Estimates, from a fitted model

# ML-estimated Debye temperature θ_D [K]; ML-estimated ΔH_f [eV/atom]; ML-estimated melting temperature T_m [kelvins]; ML-estimated total thermal conductivity [W/(m K)]; ML-estimated bulk modulus K [GPa]
Y5AlSn2 | 277 -0.70 1829 1.6 62
YAs2Au | 232 -0.82 1324 15 93
CdB3H5O3 | 306 -1.05 580 2.1 21.5
manganese ruthenium vanadium silicide MnRuVSi | 566 -0.50 1976 16 230
Al$_{1.38}$Ge$_{5.62}$Os$_3$ | 343 -0.25 1506 11 172
Sr3H6SeN | 313 -0.89 1149 1.8 36.8
KB10H13C | 382 -0.27 602 2.7 15.7
AgAs$_3$PbS$_6$ | 193 -0.23 765 0.62 28.0
V-Nb compound V$_{0.39}$Nb$_{0.61}$ | 289 -0.05 2164 19 167
SrPdIn4Si2 | 242 -0.43 1031 22 70
Ce-Tm-Ga-Au compound CeTmGaAu$_5$ | 170 -0.70 1405 13 107
potassium copper germanide KCuGe$_2$ | 218 -0.06 762 2.2 27.8
Ca-Dy-Ga compound Ca$_{0.95}$Dy$_{0.05}$Ga$_2$ | 334 -0.43 1249 13 55
gallium tungsten sulfide Ga$_{20}$W$_4$S | 271 -0.13 997 2.9 93
C4CeP12 | 347 -0.07 1012 6.9 39.3
Rb-Sn compound RbSn$_2$ | 157 -0.27 822 1.2 21.1
Cr-Co compound Cr$_{0.57}$Co$_{0.43}$ | 499 0.03 1526 7.7 198
Pr-Mg-Bi compound PrMgBi$_2$ | 173 -0.77 1246 14 50.0
Dy-Nb-Mo compound DyNb$_2$Mo | 239 -0.02 1831 23 130
holmium nickel telluride Ho$_6$NiTe$_2$ | 191 -0.86 1646 2.7 60
W-Re-Ta compound WReTa | 344 -0.26 3240 42 303
copper titanium telluride Cu$_2$TiTe (Fm$\bar{3}$m, no. 225) | 232 -0.31 1371 11 98
Ba$_{0.3}$K$_{0.7}$SbO$_3$ | 481 -2.06 1602 3.1 119
TaPbS1.8Se0.2 | 165 -0.95 1419 7.4 71